Estimates from a network trained on simulations (not first-principles results).

When TlPtF₆ (P-1, No. 2) is calculated with ML-r2SCAN and HSE06, the high-frequency dielectric constant is 3.12.
We ran ML-HSE on InAgSiSe₄ (I-4, No. 82) and found that its high-frequency dielectric constant is 6.37.
When P₆S (Cmcm, No. 63) is calculated with ML-r²SCAN, the ion-clamped dielectric constant (r²SCAN) is 8.5.
When Mg₂HgSe₃ (Cc, No. 9) is calculated with ML-HSE, the high-frequency dielectric constant is 5.43.